Q: What does ML-r2SCAN give for Mg6ZrO8 (Fm-3m, No. 225)?
A: The ε_s is 11.7.

Task: estimate the ML-r2SCAN and r2SCAN+rVV10 result for C5H4CaN2O5 (P21).
Answer: ε_s 5.23

Task: estimate the ML-r2SCAN and HSE06 result for Li3Ta4O12 (P1, No. 1).
Answer: ε_s 42.1

Q: What does ML-r2SCAN give for NdEr3S6 (P21/m, No. 11)?
A: The ε_s is 15.4.

Task: estimate the ML-r2SCAN result for yttrium indate (R-3, No. 148).
Answer: ε_s 13.5

Q: What does ML-r2SCAN give for strontium magnesium tungstate (P21/c, No. 14)?
A: The ε_s is 20.3.

Q: What does ML-r2SCAN and r2SCAN+rVV10 give for CaAu2F12 (C2)?
A: The ε_s is 4.28.

Q: What does ML-r2SCANh give for NiHg2Te2SO12 (P-1)?
A: The ε_s is 10.5.